Q: What does ML-DFT (r2SCAN) give for a (001)-oriented surface of Ba₂ScPaO₆ (C2/m) (from the bulk band edges)?
A: The IP is 3.72 eV.

Task: estimate the ML-hybrid DFT (HSE06) result for the (116) surface of Ba3Fe2O6 (I4/mmm) (from the bulk band edges).
Answer: IP 4.46 eV

Q: What does ML-hybrid DFT (HSE06) give for a (101)-oriented surface of Sm(SeO₃)Br (Pnma) (from the bulk band edges) (remark: 4f levels left out)?
A: The IP is 8.24 eV.

Task: estimate the ML-DFT (r2SCAN) result for a (111)-oriented surface of Ca₂GaSbO₆ (Fm3̄m) (from the bulk band edges).
Answer: IP 5.36 eV

Task: estimate the ML-r2SCAN+rVV10 result for a (100)-oriented surface of Ag₂ZnGeTe₂Se₂ (C2) (from the bulk band edges).
Answer: IP 4.89 eV

Q: What does ML-r2SCAN+U give for a (110)-oriented surface of Ba₂MnPt₂O₇ (P4̄2₁m) (from the bulk band edges)?
A: The IP is 4.30 eV.

Task: estimate the ML-r2SCAN+U result for a (100)-oriented surface of C₃H₇MnNO₆ (Pna2₁) (from the bulk band edges).
Answer: IP 5.46 eV

Task: estimate the ML-hybrid DFT (HSE06) result for the (10-10) surface of RaMg2As2 (P-3m1) (from the bulk band edges).
Answer: IP 3.00 eV

Q: What does ML-hybrid DFT (HSE06) give for the (111) surface of BaFeSi4O10 (P4/ncc) (from the bulk band edges)?
A: The IP is 5.93 eV.

Q: What does ML-DFT (r2SCAN) give for a (001)-oriented surface of KBa₂UO₅ (Immm) (from the bulk band edges)?
A: The IP is 2.18 eV.

Task: estimate the ML-DFT (r2SCAN) result for a (131)-oriented surface of CaLu₂HfSe₆ (C2/m) (from the bulk band edges).
Answer: IP 5.54 eV

Task: estimate the ML-hybrid DFT (HSE06) result for a (101̄)-oriented surface of Na₄TeO₅ (P1̄) (from the bulk band edges).
Answer: IP 5.96 eV

Task: estimate the ML-hybrid DFT (HSE06) result for a (100)-oriented surface of CuAlO(PO₄) (Pnma) (from the bulk band edges).
Answer: IP 8.99 eV

Q: What does ML-hybrid DFT (HSE06) give for a (001)-oriented surface of CuNiCoSnS₄ (P2₁) (from the bulk band edges)?
A: The IP is 5.90 eV.

Task: estimate the ML-hybrid DFT (HSE06) result for a (0001)-oriented surface of K₃Nb₂Br₉ (P6₃/mmc) (from the bulk band edges).
Answer: IP 5.04 eV

Task: estimate the ML-r2SCAN+rVV10 result for a (101̄)-oriented surface of Bi₂InO₄Cl (C2/m) (from the bulk band edges).
Answer: IP 6.37 eV